Estimates from a network trained on simulations for real and hypothetical materials:

With ML-r2SCAN+rVV10 with HSE06 band edges, we obtain for the Pb (100)–ML WSi2N4 interface (remark: this method failed a lab check) an n-type Schottky barrier height of 0.78 eV.
Calculations on Pb7MgSn24Se32 (R3m) with ML-HSEsol yield a formation energy of -0.49 eV atom⁻¹.
With ML-DFT (r2SCAN), we obtain for VRu2Fe (F-43m, cubic) an unscreened plasma frequency of 3.04 eV.
Calculations on the (11-20) facet of Ti2Rh3Sn2 (R3m, rhombohedral) with ML-RPBE yield a hydrogen adsorption energy calculated with the RPBE functional of -0.48 eV.